Cs14BaSn3Bi2Au10 (Ibam)
functional: ML-DFT (r2SCAN)
estimated band gap: 0.75 eV